Machine-learning estimates, not calculations

## monoclinic TaAs2 (10-1)/cubic Fe (100) interface
ML-predicted r2SCAN+rVV10 results
work of separation: 2.69 J/m²

## Pb(111) on ZnF2(110) (rutile structure)
ML-predicted r2SCAN+rVV10 results
remark: this method failed a lab check: a work of adhesion's change between two substrates
work of separation: 0.43 J/m²

## Fm-3m Co(100) on R-3c GaF3(10-14)
ML-predicted r2SCAN+rVV10 results
remark: this method failed a lab check: work of separation
work of separation: 1.03 J/m²

## L10 MnPt (110)/cubic LaRu2 (111) interface
ML-predicted r2SCAN+rVV10 results
work of separation: 3.03 J/m²